Rough figures, taken from calculations and perturbed at random.

The Eb for Be(Ga)′ + Si(Ga)^• ⇌ (Be(Ga)-Si(Ga))^× (energy cost of separating the pair) for Be on Ga's site next to Si on Ga's site in wurtzite GaN (P63mc), according to approximate HSE06 hybrid DFT, is 0.86 eV.
We report the approximate PBE0 Eb for Ge(Y)^• + H(i)^• ⇌ (Ge(Y)-H(i))^•• (energy cost of separating the pair) for the (H(i)–Ge(Y)) defect complex in cubic Y2O3 (Ia-3) as about 0.64 eV.
The approximate HSE06 hybrid DFT value of the Eb for n-type limit, EF = Ec (energy cost of separating the pair) for the (v(O)–N(O)) defect complex in bixbyite In2O3 (Ia-3) is 1.19 eV.
System: the (v(Ga)–Si(Ga)) defect complex in monoclinic Ga2O3 (remark: Si_Ga–v_Ga(+2) can rearrange into a lower defect; the host may rearrange around Si_Ga–v_Ga(+2); Si_Ga–v_Ga can rearrange into a lower defect; v_Ga(+1) can rearrange into a lower defect; the host may rearrange around v_Ga(+1); v_Ga can rearrange into a lower defect); functional: approximate PBE0; Eb for Si(Ga)^• + v(Ga)^• ⇌ (Si(Ga)-v(Ga))^•• (energy cost of separating the pair): -0.11 eV.
If approximate HSE06 hybrid DFT is used for the (N(O)–F(O)) defect complex in anatase (TiO2) (remark: F_O–N_O(+6) has rearranged away from the named sites; F_O–N_O(+6) may not be converged), the resulting Eb for F(O)^• + N(O)^••••• ⇌ (F(O)-N(O))^•••••• (energy cost of separating the pair) is about -0.1 eV.
For the (Mg(Ga)–Li(Ga)) defect complex in GaN (gallium nitride), the Eb for EF = Ev + Eg/2 (energy cost of separating the pair) expected from approximate HSE06 hybrid DFT is about -0.5 eV.
With approximate PBE0, the Eb for Si(Sc)^• + v(Sc)^•• ⇌ (Si(Sc)-v(Sc))^••• (energy cost of separating the pair) for Si on Sc's site next to a vacancy of Sc in cubic Sc2O3 (Ia-3) (remark: the host may rearrange around Si_Sc–v_Sc(+3); the host may rearrange around v_Sc(+2); a lower state of v_Sc(+2) may be missing) is about 1.0 eV.
We consider In on Hf's site next to Si on Hf's site in monoclinic HfO2 (P21/c) (remark: the host may rearrange around In_Hf–Si_Hf(+1)), for which the approximate PBE0 Eb for In(Hf)^× + Si(Hf)^• ⇌ (In(Hf)-Si(Hf))^• (energy cost of separating the pair) is about 0.8 eV.
